Estimates, from a fitted model

Columns: ML-estimated highest phonon frequency [cm⁻¹]; ML-estimated bulk modulus [gigapascals]
PdBe2Ge2: 509 114
Ba3TiBe4Bi4O15: 981 71
AlCdSbSe4: 364 28.4
rhombohedral P2Ni2SSe5 [R-3, #148]: 524 32.7
GdMnAsP2O9: 1150 81
Dy1.44Y1.56Al5O12: 871 187
InCuS1.6Te0.4: 321 61
Rh3Ta2S2: 390 177
SnSbPt5: 198 188
CdMn2O6W: 769 141
BaZr0.9Fe0.1O3: 662 152
KAg(GeN)2: 777 58
RbCa0.94Sr0.06AlH6: 1559 31.4
Cs2LiY0.99Cr0.01Cl6: 290 21.4
Ti0.95Mo0.05C0.95: 620 243
Ge2H2O3: 2121 17.7
Rb7W3Br19: 234 13.1
Ba6Mg3Tl4W5O26: 855 100
Ga2AlSb3: 322 57
FePb6W3I5O29: 886 52
Ca2CuWO6 [P21/c]: 860 142
GdLi2Zn3O8: 756 112
In1.94Al0.06FeS4: 396 56
C3Fe2Ni5: 664 208